These calculated values have been blurred a little, so none is exact

Mg on Hf's site next to interstitial H in monoclinic HfO2 (space group P21/c) was studied in approximate HSE (remark: the host may rearrange around Mg_Hf–H_i(+1); the host may rearrange around Mg_Hf(+2)), where its binding energy (positive if they attract) (Fermi level at the host's own trapped hole's level) equals 0.28 eV.